Estimates for ideal, clean interfaces

Cmcm YSi(111) on R-3m Ba2PCl(10-14) was studied in ML-r2SCAN+rVV10 (remark: this method failed a lab check: work of separation), where its work of separation equals 0.9 J/m². I4/mmm Mn2Au(001) on Pm-3m FeNi3(100) was studied in ML-r2SCAN+rVV10, where its work of separation equals 4.3 J/m². Within ML-r2SCAN+rVV10, orthorhombic Pd7Se4 (100) grown on tetragonal Ta2Se (001) is found to have a work of separation of 0.9 J/m². a film of Na (110) on Ta-terminated TaN (0001) (ε-TaN type) was studied in ML-r2SCAN+rVV10 (remark: this method has passed no lab check, and failed one on pairs that react), where its work of separation equals 2.1 J/m². orthorhombic IrGe (011) grown on cubic TiRu (110) was studied in ML-r2SCAN+rVV10, where its work of separation equals 4 J/m². cubic ThN (100) grown on trigonal MgI2 (01-11) was studied in ML-r2SCAN+rVV10 (remark: this method failed a lab check: work of separation), where its work of separation equals 0.7 J/m². Within ML-r2SCAN+rVV10, hexagonal Sr (10-10) grown on rhombohedral Bi2Te2S (0001) (remark: this method failed a lab check: work of separation) is found to have a work of separation of 1.3 J/m². cubic SrF2 (111) grown on trigonal SrMg2Bi2 (0001) was studied in ML-r2SCAN+rVV10, where its work of separation equals 0.6 J/m². hexagonal WC (10-10) grown on monoclinic NdS2 (100) was studied in ML-r2SCAN+rVV10 (remark: this method failed a lab check: work of separation), where its work of separation equals 1.6 J/m². orthorhombic CaTiO3 (001) grown on monoclinic HfSe3 (001) was studied in ML-r2SCAN+rVV10, where its work of separation equals 0.4 J/m². Within ML-r2SCAN+rVV10, P21/c Co2Al9(001) on I4/mmm Pt2Si(100) is found to have a work of separation of 3.5 J/m². rhombohedral BaTiF6 (10-10) grown on tetragonal AgYTe2 (001) was studied in ML-r2SCAN+rVV10, where its work of separation equals 0.6 J/m². orthorhombic Cu3Sn (100) grown on tetragonal NiF2 (110) was studied in ML-r2SCAN+rVV10 (remark: this method failed a lab check: work of separation), where its work of separation equals 0.7 J/m². orthorhombic Sr2Sn (001) grown on orthorhombic Rh2O3 (100) was studied in ML-r2SCAN+rVV10, where its work of separation equals 2.6 J/m². Within ML-r2SCAN+rVV10, cubic ScPt3 (100) grown on cubic Ca (100) is found to have a work of separation of 3.4 J/m². I4/mcm Ta2Si(101) on I-42d CuAlS2(101) was studied in ML-r2SCAN+rVV10 (remark: this method failed a lab check: work of separation), where its work of separation equals 2 J/m². I4/mmm Hf3Te2(001) on Cmcm TiSi2(010) was studied in ML-r2SCAN+rVV10, where its work of separation equals 1.5 J/m². cubic ScSb (100) grown on tetragonal Ca4As2O (001) was studied in ML-r2SCAN+rVV10 (remark: this method failed a lab check: work of separation), where its work of separation equals 0.5 J/m². Within ML-r2SCAN+rVV10, tetragonal NbAs (101) grown on orthorhombic PtSi (100) is found to have a work of separation of 3.2 J/m². Within ML-r2SCAN+rVV10, stannite Cu2CdSnTe4 (001) grown on orthorhombic RuSb2 (010) is found to have a work of separation of 0.6 J/m². TaN (11-20) [P-6m2] grown on rhombohedral YOF (01-12) was studied in ML-r2SCAN+rVV10 (remark: this method failed a lab check: work of separation), where its work of separation equals 1.4 J/m². monoclinic CuAl (11-2) grown on hexagonal YCu5 (11-21) was studied in ML-r2SCAN+rVV10, where its work of separation equals 3 J/m². Within ML-r2SCAN+rVV10, cubic ZrMo2 (110) grown on cubic RuAl (110) is found to have a work of separation of 4.6 J/m². bcc Mo (110) grown on orthorhombic Ag3Sn (021) was studied in ML-r2SCAN+rVV10, where its work of separation equals 3 J/m². Within ML-r2SCAN+rVV10, cubic YH2 (110) grown on tetragonal TiGa3 (001) is found to have a work of separation of 1.7 J/m². Within ML-r2SCAN+rVV10, bcc Na (100) grown on cubic RuSi (100) (remark: this method failed a lab check: work of separation) is found to have a work of separation of 1.5 J/m². Pm-3m TiTc(110) on Pbcn W2C(010) was studied in ML-r2SCAN+rVV10, where its work of separation equals 5.3 J/m². Within ML-r2SCAN+rVV10, Fm-3m Al(100) on I4/mcm Pt3Ge(101) is found to have a work of separation of 3.7 J/m². tetragonal FeNi (001) grown on hexagonal YCu5 (0001) was studied in ML-r2SCAN+rVV10, where its work of separation equals 3.3 J/m². Within ML-r2SCAN+rVV10, I4/mcm Zr2Ni(211) on Pm-3m ZrIr3(100) is found to have a work of separation of 5.8 J/m². Within ML-r2SCAN+rVV10, cubic LaMg (100) grown on hexagonal Ru (0001) is found to have a work of separation of 3.3 J/m². tetragonal CuGaSe2 (101) grown on trigonal Tm2O2S (0001) was studied in ML-r2SCAN+rVV10, where its work of separation equals 0.4 J/m².